CsRbZrSe3 (Cmcm), (130) surface | ML-r2SCAN meta-GGA | IP 4.47 eV